Machine-learning estimates, not calculations

Compound & Method & Remark & Result \\
\hline
orthorhombic zirconium monosilicide (001)/cubic SrMg(111) & surrogate r2SCAN+rVV10 & - & work of interfacial separation 1.94 J/m² \\
hexagonal sodium arsenide (0001)/rhombohedral Ca$_{2}$PI(0001) & surrogate r2SCAN+rVV10 & - & work of interfacial separation 0.22 J/m² \\
F-43m ZnS(100) on R-3 MnTiO3(01-12) & surrogate r2SCAN+rVV10 & - & work of interfacial separation 1.27 J/m² \\
Ag(001) on Si3N4(10−10) (α-silicon nitride structure) & surrogate r2SCAN+rVV10 & this method failed its lab check & work of separation (WoS) 1.27 J/m² \\
CaCu5-type YCo$_{5}$(0001)/hexagonal lanthanum fluoride selenide (0001) & surrogate r2SCAN+rVV10 & this method failed a lab check: work of separation & work of interfacial separation 1.16 J/m² \\
cubic ScPd$_{3}$(111)/AuCu3-type TmIn$_{3}$(111) & surrogate r2SCAN+rVV10 & - & work of interfacial separation 2.73 J/m² \\
iron(110) coating on Ti-ended 211 MAX-type Ti$_{2}$SC(0001) & surrogate r2SCAN+rVV10 & this method has passed no lab check, and failed one on pairs that react & work of separation (WoS) 4.56 J/m² \\
cubic barium telluride (100)/orthorhombic magnesium dititanate (110) & surrogate r2SCAN+rVV10 & - & work of interfacial separation 0.81 J/m² \\